Estimates from a network trained on simulations (not calculations):

With ML-r²SCAN+U, we obtain for Mo31SbO48 [R3] an estimated band-gap energy of 2.4 eV.
Calculations on the (110) surface of Ag3AuTe2 [I4132] with ML-r²SCAN+rVV10 yield a VBM depth below vacuum of 5.0 eV.
Calculations on Ti8SiSb2 [C2/m] with ML-r2SCAN meta-GGA yield a plasma frequency of 1.4 eV.
With ML-r2SCAN meta-GGA, we obtain for Lu7ScO12 [I212121] a conduction-band effective mass of 0.5 m_0.
Calculations on a KCuCrTe3(0 1 0) slab [Cmcm] with ML-r2SCAN meta-GGA yield a surface energy per unit area of 0.2 J/m2.
With ML-r²SCAN+rVV10, we obtain for double-layer In2Te5 (remark: this method failed a lab check) an interfacial work of separation of 0.28 J/m2.
With ML-r2SCAN meta-GGA, we obtain for the (011) surface of RhAu5Zn6 [Immm] a surface energy per unit area of 1.1 J/m2.
Calculations on Ca15Ta9Sn9O4 [P21] with ML-r2SCAN meta-GGA yield an incompressibility of 68 GPa.